Calculated results with some random noise added

A complex of In at a Hf site and substitutional Ti on the Hf sublattice in baddeleyite-type HfO2 was studied in approximate HSE06, where its fixed-charge binding energy for In_Hf(0) + Ti_Hf(0) → In_Hf–Ti_Hf(0) equals -0.07 eV. Within approximate HSE06, a vacancy on the Al site next to an O vacancy in rhombohedral LaAlO3 in R-3c (remark: the host may rearrange around v_Al–v_O(+2); the host may rearrange around v_Al–v_O(+1)) is found to have a +2/+1 level relative to the VBM of 1.51 eV. Substitutional Bi on the Si sublattice diffusing with a Si vacancy, q = -1 in Si (diamond-cubic, unpaired electrons: 2) was studied in approximate r2SCAN (remark: If the spin changes on the way, to 0 unpaired electrons, the barrier in r2SCAN could be as low as 1.65 eV; If the spin changes on the way, to 0 unpaired electrons, the barrier in HSE06 could be as low as 1.52 eV), where its migration barrier (in all three dimensions) equals 1.96 eV. Within approximate r2SCAN, S interstitial carrying total charge +2 in BN in F-43m (zinc-blende, unpaired electrons: 2) (remark: If the spin changes on the way, to 0 unpaired electrons, the barrier in r2SCAN could be as low as 4.10 eV; If the spin changes on the way, to 0 unpaired electrons, the barrier in HSE06 could be as low as 4.08 eV) is found to have a hopping barrier for long-range diffusion (in all three dimensions) of 4.51 eV. Within approximate HSE06, the 1NN complex of the Li_i defect with Ga substituting for Si in α-quartz SiO2 (remark: Ga_Si–Li_i can rearrange into a lower defect) is found to have a ε(+1/0) − E_V of 0.38 eV. A nearest-neighbor pair of Y on the Hf site and a La atom occupying a Hf site in Hf0.5Zr0.5O2 in hafnia's polar orthorhombic form, with Hf and Zr in alternate (001) planes was studied in approximate HSE06 (remark: the host may rearrange around La_Hf–Y_Hf(+1)), where its (+1/0) level measured from the valence band maximum equals 0.8 eV. Within approximate HSE06, a complex of a B atom occupying a C site and an extra, interstitial C atom in C in Fd-3m is found to have a fixed-charge binding energy for B_C(-1) + C_i(+1) → B_C–C_i(0) of 1.98 eV. Within approximate HSE06, the Cd_Ga-Zn_Ga complex in hexagonal GaN is found to have a ε(-1/-2) referenced to the valence band edge of 1.44 eV.